compound  space group  functional  electron band mass [m_e]
monoclinic TiSeO3F2  P2_1/c, monoclinic  ML-r2SCAN+rVV10  5.2
monoclinic Rb3La2SbS6  C2/m, monoclinic  ML-r2SCAN+rVV10  1.07
monoclinic Rb3LiTh2S6  C2/m, monoclinic  ML-r2SCAN+rVV10  0.88
monoclinic KNaMg3O4  Cm, monoclinic  ML-DFT (r2SCAN)  0.42